Formula; Space group; Method; Direction-averaged surface stress (tensile positive) [N/m]
Al26Co18SiNi15(110); P4mm; ML-r2SCAN meta-GGA; 2.84